Output of a DFT surrogate for real and hypothetical materials (not calculations):

formula & space group & system & theory & remark & result \\
\hline
amorphous Sc0.8Y0.2O1.8Er0.2 on 4H-SiC & - & - & ML-r2SCAN with hybrid band edges & a learned potential made the glass; this method failed a lab check; 4f levels left out & conduction band offset (insulator minus the semiconductor) 0.41 eV \\
Ga$_2$O$_3$ & #12 & gallium-site titanium & ML-HSE06 & further charges may be stable & acceptor ionization energy (0/−1) 4.72 eV \\
Ba$_2$YAmO$_6$ & #225 & yttrium-on-barium antisite defect & ML-r2SCAN with HSE06 band edges & further charges may be stable & (+1/0) defect level above the top of the valence band 2.57 eV \\
Zn3BeSe4 & I-42m & (101) surface & ML-r2SCAN+rVV10 & - & VBM depth below vacuum 6.00 eV \\
TiO2-ended SrTiO$_3$(001) (cubic perovskite structure) covered by Ce(111) & - & - & ML-r2SCAN+rVV10 & this method failed a lab check & interface separation energy 2.49 J/m² \\
BaSr7Ta32O88 & P312 & Ta on Ba's site & ML-HSE06 & further charges may be stable & acceptor ionization energy (0/−1) 4.69 eV \\
monolayer WSe2 on NbC(100) & - & - & ML-r2SCAN+rVV10 & - & rigid work of separation 0.57 J/m² \\
monolayer SnS on In(001) & - & - & ML-r2SCAN+rVV10 with HSE06 band edges & this method failed a lab check & electron Schottky barrier 0.81 eV \\
Sr4UN4 & C2/m & (100) surface & ML-r2SCAN+rVV10 & - & specific surface energy 0.58 J/m² \\
orthorhombic Ru$_2$Si$_3$ & - & silicon-site phosphorus & ML-r2SCAN with HSE06 band edges & further charges may be stable & (+1/0) defect level above the top of the valence band 1.09 eV \\
CuHgTe$_2$ (103) & #122 & - & ML-r²SCAN & - & specific surface energy 0.31 J/m² \\
NaTcO$_4$·3H$_2$O & #186 & - & ML-r2SCAN+rVV10 & - & predicted E$_g$ 3.76 eV \\
BeHgGe$_2$As$_4$ & #82 & - & ML-r2SCAN+rVV10 & - & predicted E$_g$ 0.35 eV \\
PtTi$_7$O$_{16}$ & #15 & - & ML-r²SCAN & - & predicted E$_g$ 1.74 eV \\
Tl$_2$USb$_2$S$_6$ & #2 & - & ML-HSE06 & - & predicted E$_g$ 2.26 eV \\
amorphous In64Si36 oxynitride with 36% N & - & - & ML-r2SCAN with HSE06's shift & a learned potential made the glass; this method failed a lab check & predicted Tauc gap 2.57 eV \\
ordered Mg$_{0.5}$Hg$_{0.5}$O (001) & #129 & - & ML-r²SCAN & - & VBM depth below vacuum 5.49 eV \\
Fe$_3$AlGeSi$_2$ & #51 & neutral missing silicon atom, Si-rich & ML-r²SCAN & - & defect formation energy 1.66 eV \\
zinc-blende BN(100) covered by Ca$_4$Bi$_2$O(001), coincidence cell 2 & - & - & ML-r2SCAN+rVV10 with HSE06 band edges & - & VBM of the film relative to the substrate 2.67 eV \\
LiPaF$_6$ & #148 & - & ML-r²SCAN & - & m$_h$ 7.4 m_e \\
SrRuH8 & I-4m2 & - & ML-r²SCAN & - & predicted E$_g$ 3.60 eV \\
Pm-3m HoRh(110) on Pa-3 SrN2O6(100) & - & - & ML-r2SCAN+rVV10 & this method failed a lab check & work of separation per unit area 2.84 J/m² \\
AgCr3O2 & R-3m & - & ML-r2SCAN+U & - & predicted E$_g$ 0.00 eV \\
Al$_{0.125}$In$_{0.875}$As/Ga$_{0.5625}$In$_{0.4375}$As interface, coherently strained to (001)-oriented InP & - & - & ML-HSE06 + SOC & this method failed a lab check & CBM of the second layer relative to the first layer 0.01 eV \\